Machine-learning estimates, not calculations

the V(110)/LiGa(110) interface was studied in estimated r²SCAN+rVV10, where its interface separation energy equals 3.31 J/m².